Surrogate-model predictions

We ran ML-estimated r²SCAN+rVV10 on the Co(0001)–W2C(101) interface (remark: this method has passed no lab check, and failed one on pairs that react) and found that its W_sep is 4.45 J/m^2.
We ran ML-estimated r²SCAN+rVV10 on δ-ZnCl2(110) with an orthorhombic CaTi2O4(001) overlayer (remark: this method failed a lab check: work of separation) and found that its W_sep is 1.55 J/m^2.